Surrogate-model predictions

m-HfO2, extra, interstitial K atom beside substitutional Sc on the Hf sublattice by ML-estimated HSE06 -> binding energy for E_F pinned at mid-gap 0.55 eV